Formula	Symmetry	Case	Theory	κ-weighted median phonon relaxation time [ps]
Sr4MgGa2CoO6F6	Cmce	at 300 K	ML-DFT (r2SCAN)	4.1
orthorhombic In$_2$GeTe$_4$	Pnma	for T = 300 K	ML-DFT (r2SCAN)	12
triclinic In$_4$Sn$_3$Se$_{12}$	P1	for T = 300 K	ML-DFT (r2SCAN)	19
tetragonal KLi$_2$BN$_2$	I4/mmm	for T = 300 K	ML-DFT (r2SCAN)	1.8
monoclinic KFe$_3$IrCO$_9$	C2/c	for T = 300 K	ML-r²SCAN+U	6
monoclinic Nd$_2$YMgO$_5$Cl	P2$_1$/c	for T = 300 K	ML-DFT (r2SCAN)	7
monoclinic CrPa$_2$O$_8$	C2/c	for T = 300 K	ML-DFT (r2SCAN)	5
BaYGaO4	P212121	at 300 K	ML-DFT (r2SCAN)	10
orthorhombic BeCd$_3$O$_4$	Pmn2$_1$	for T = 300 K	ML-DFT (r2SCAN)	16
monoclinic Mg$_2$TeO$_3$	C2/c	for T = 300 K	ML-r²SCAN+U	16
monoclinic La$_2$Cu$_2$O$_5$	C2/m	for T = 300 K	ML-DFT (r2SCAN)	9
hexagonal perovskite Ba$_5$Nb$_4$O$_{15}$	-	for T = 300 K	ML-DFT (r2SCAN)	6
tetragonal Ca$_2$P$_7$I	I$\bar{4}$m2	for T = 300 K	ML-r²SCAN+rVV10	2.8
Nd15Y12Lu5O48	I4mm	at 300 K	ML-DFT (r2SCAN)	25
monoclinic HgScF$_5$	C2/c	for T = 300 K	ML-DFT (r2SCAN)	1.1
tetragonal CaBi$_2$F$_8$	P4/mcc	for T = 300 K	ML-DFT (r2SCAN)	4
RbVSi2O7	C2	at 300 K	ML-r²SCAN+rVV10	1.7
monoclinic LiMn$_{16}$O$_{32}$	Pm	for T = 300 K	ML-r²SCAN+U	19
BaSnSi3O9	P-6c2, no. 188	at T = 300 K	ML-DFT (r2SCAN)	11
Sr2YNbO6	P21/c	at 300 K	ML-DFT (r2SCAN)	6
monoclinic BaTmCuSe$_3$	C2/m	for T = 300 K	ML-r²SCAN+rVV10	13
Cs2Na4Zn2CdSn3	P63mc	at 300 K	ML-DFT (r2SCAN)	9
orthorhombic Ba$_4$V$_2$MoP$_4$O$_{17}$	Pnma	for T = 300 K	ML-r²SCAN+U	8
rhombohedral ScSiSe$_3$	R$\bar{3}$	for T = 300 K	ML-r²SCAN+rVV10	23